Neural-network predictions (not calculations)

AlGePOx glass (Al:Ge:P = 56:25:19) by ML-r2SCAN+rVV10 (remark: a learned potential made the glass) => density 3.25 g/cm^3
HfLaSiOx glass (Hf:La:Si = 70:18:12) by ML-r2SCAN+rVV10 (remark: a learned potential made the glass) => density 8.01 g/cm^3
BiNbLaOx glass (Bi:Nb:La = 44:42:14) by ML-r2SCAN+rVV10 (remark: a learned potential made the glass) => density 6.61 g/cm^3
SnHfGaOx glass (Sn:Hf:Ga = 67:17:16) by ML-r2SCAN+rVV10 (remark: a learned potential made the glass) => density 6.91 g/cm^3
In–As–Te–Se glass (7 at.% In, 19 at.% As, 27 at.% Te and 47 at.% Se) by ML-r2SCAN+rVV10 (remark: a learned potential made the glass) => density 5.03 g/cm^3
Si–As–Te glass (22 at.% Si, 36 at.% As and 42 at.% Te) by ML-r2SCAN+rVV10 (remark: a learned potential made the glass) => density 4.61 g/cm^3
Ta–Sn–Ge–Sb glass (33 at.% Ta, 10 at.% Sn, 49 at.% Ge and 8 at.% Sb) by ML-r2SCAN+rVV10 (remark: a learned potential made the glass) => density 9.62 g/cm^3
Cr–Sb–Te glass (44 at.% Cr, 37 at.% Sb and 19 at.% Te) by ML-r2SCAN+rVV10 (remark: a learned potential made the glass) => density 6.22 g/cm^3
amorphous Sb35Si16Se49 by ML-r2SCAN+rVV10 (remark: a learned potential made the glass) => density 4.57 g/cm^3
amorphous Mo45Ta39B16 by ML-r2SCAN meta-GGA (remark: a learned potential made the glass) => density 12.56 g/cm^3
amorphous Ta46Sr22Bi21Ti11 oxide by ML-r2SCAN+rVV10 (remark: a learned potential made the glass) => density 7.07 g/cm^3
amorphous Si74Te17Ti9 oxide by ML-r2SCAN+rVV10 (remark: a learned potential made the glass) => density 2.92 g/cm^3
Si-Al-Hf-O-N glass (cation ratio Si:Al:Hf = 37:33:30, N/(N+O) = 0.5) by ML-r2SCAN+rVV10 (remark: a learned potential made the glass) => density 5.39 g/cm^3
SiLiBOx glass (Si:Li:B = 74:15:11) by ML-r2SCAN+rVV10 (remark: a learned potential made the glass) => density 2.21 g/cm^3
Fe–Ni–B glass (58 at.% Fe, 29 at.% Ni and 13 at.% B) by ML-r2SCAN meta-GGA (remark: a learned potential made the glass) => density 7.81 g/cm^3
amorphous W72Nb28 by ML-r2SCAN meta-GGA (remark: a learned potential made the glass) => density 15.39 g/cm^3